Surrogate-model predictions

Within estimated r2SCAN+rVV10, a film of hexagonal Hf(10-10) on orthorhombic Ba2ZnAs2(010) (remark: this method failed a lab check: work of separation) is found to have a work of separation per unit area of 1.33 J m-2.
Within estimated r2SCAN+rVV10, I4/mmm MoSi2(101) on R-3m RbTmO2(0001) (remark: this method failed a lab check: work of separation) is found to have a work of separation per unit area of 0.41 J m-2.
a film of trigonal Ti2O(01-11) on orthorhombic Cr3C2(100) was studied in estimated r2SCAN+rVV10, where its work of separation per unit area equals 4.34 J m-2.
a film of cubic TaC(100) on HfO2(001) [Pbca] was studied in estimated r2SCAN+rVV10 (remark: this method failed a lab check: work of separation), where its work of separation per unit area equals 1.86 J m-2.
a film of rhombohedral MgTiO3(01-12) on monoclinic Nb2O5(100) was studied in estimated r2SCAN+rVV10, where its work of separation per unit area equals 2.54 J m-2.
Within estimated r2SCAN+rVV10, P-62m NaO(0001) on R-3 Ba2BiSbO6(0001) is found to have a work of separation per unit area of 1.17 J m-2.
Within estimated r2SCAN+rVV10, a film of cubic BaNbO3(100) on cubic AgBr(100) (remark: this method failed a lab check: work of separation) is found to have a work of separation per unit area of 1.28 J m-2.
a film of cubic MgAu(110) on tetragonal Ba2ZrO4(001) was studied in estimated r2SCAN+rVV10 (remark: this method failed a lab check: work of separation), where its work of separation per unit area equals 0.78 J m-2.